BaCu$_{9}$Al$_{4}$ (space group No. 166) / ML-r²SCAN / total DOS at the Fermi energy 0.426 per eV per atom